Rough figures, taken from calculations and perturbed at random.

The approximate HSE06 + SOC functional places the Φ_Bn shift for Sb for Si in plane 1 (site 4, with 2 Ti and 2 Si as neighbours) at a contact of amorphous Ti0.50Si0.50 on Si, sample 8 at about -0.3 eV.
Here the Φ_Bn shift for Sn substituting for Si in plane 4 (site 1, 4 Si neighbors) at the a-Mo0.33Si0.67/Si interface, sample 3 is given by approximate r²SCAN (VASP, relaxed, k points: 4, spin orbit: False) as about -0.20 eV.
The entry for B substituting for Si in plane 5 (site 2, 4 Si neighbors) at the a-Ti0.50Si0.50/Si interface, sample 20 records the approximate r²SCAN (VASP, relaxed, k points: 4) Φ_Bn shift as about 1.0 eV.
The predicted Φ_Bn shift for the a-Ti0.33(Si,Ge)0.67/Si0.5Ge0.5 interface with As replacing Ge at site 1 of the amorphous film (1 Ti and 4 Ge neighbours, sample 2), using approximate r²SCAN (VASP, relaxed), is about -0.3 eV.
When B substituting for Ge in plane 2 (site 2, 4 Ge neighbors) at the a-Ti0.50Ge0.50/Ge interface, sample 1 is treated with approximate HSE06 + SOC, the Φ_Bn shift is about 0.3 eV.
Method: approximate r²SCAN (VASP, relaxed); property: Φ_Bn shift; structure: substitutional Sb on Si site 5 (1 Ti and 4 Si neighbours) in plane 1 of the a-Ti0.50Si0.50/Si contact (wide sample 6); value: about -0.13 eV.
Density functional theory with approximate r²SCAN (VASP, relaxed, k points: 3) puts the Φ_Bn shift for wide model 6 of the a-Ti0.50Si0.50/Si interface with B_Si in plane 2 (site 5, 4 Si in the first shell) at 0.16 eV.
Approximate r²SCAN (VASP, relaxed, spin orbit: False) predicts the Φ_Bn shift for indium incorporated interstitially in an amorphous Ti0.50Si0.50 film contacting Si (site 3 of sample 25, with 3 titanium and 8 silicon neighbors) to be about 0.18 eV.
The entry for substitutional Sn on Ge site 5 of plane 4, with 1 Ge and 3 Si nearest neighbors, in wide sample 3 of an amorphous Ti0.50(Si,Ge)0.50 contact to Si0.5Ge0.5 records the approximate r²SCAN (VASP, relaxed, force limit: 0.01, spin orbit: False) Φ_Bn shift as 0.1 eV.
According to approximate r²SCAN (VASP, relaxed, spin orbit: False), the Φ_Bn shift for In for Si in plane 2 (site 4, with 1 Ni, 2 Ge and 2 Si as neighbours) at a contact of amorphous Ni0.50(Si,Ge)0.50 on Si0.5Ge0.5, sample 4 equals about 0.11 eV.
Turning to As for Si in the film (site 8, with 7 Ti and 1 Si as neighbours) at a contact of amorphous Ti0.50Si0.50 on Si, sample 1, the approximate r²SCAN (VASP, relaxed, k points: 4) Φ_Bn shift amounts to about 0.10 eV.
Checked the approximate r²SCAN (Ansatz, on VASP's structure) Φ_Bn shift for B for Ge in plane 2 (site 6, with 3 Ge and 1 Si as neighbours) at a contact of amorphous Ti0.50(Si,Ge)0.50 on Si0.5Ge0.5, wide sample 6 and got 0.19 eV.
According to approximate HSE06 + SOC, the Φ_Bn shift for Se in a void of the film (site 1, with 4 Ti, 2 Ge and 1 Si as neighbours) at a contact of amorphous Ti0.62(Si,Ge)0.38 on Si0.5Ge0.5, sample 4 equals 0.07 eV.
Density functional theory with approximate HSE06 + SOC puts the Φ_Bn shift for Sb for Si in plane 1 (site 1, with 3 Ti and 3 Si as neighbours) at a contact of amorphous Ti0.50Si0.50 on Si, sample 7 at about -0.1 eV.
With exchange and correlation described by approximate r²SCAN (Ansatz, on VASP's structure, k points: 4), the Φ_Bn shift for As substituting for Si in atomic layer 2 of the interface between amorphous Co0.50Si0.50 and Si (site 2, coordinated by 1 Co and 4 Si, sample 1) is -0.1 eV.
